Predictions of a model fitted to DFT for materials that may not exist:

ML-r2SCAN run on Sn₄Au₂Zn₅ in P2/m, No. 10 finished: solar absorptance αs (opaque) = 20 %
ML-r2SCAN run on CaAlB₄ in P6/mmm, No. 191 finished: solar absorptance αs (opaque) = 47 %
ML-r2SCAN run on Sr5Cu4Ag in P4/mmm finished: solar absorptance αs (opaque) = 41 %
ML-r2SCAN run on Ta₂Si₃Sn₂Ir in P-3m1, No. 164 finished: solar absorptance αs (opaque) = 43 %
ML-r2SCAN run on InRu₂Al₃ in P4/mmm, No. 123 finished: solar absorptance αs (opaque) = 46 %
ML-r2SCAN run on Ca₃Ag₂N₂ in P2₁/m, No. 11 finished: solar absorptance αs (opaque) = 60 %
ML-r2SCAN run on Rh12P5 in I4/m finished: solar absorptance αs (opaque) = 39 %
ML-r2SCAN run on ScRuRhS₂ in I-4m2, No. 119 finished: solar absorptance αs (opaque) = 48 %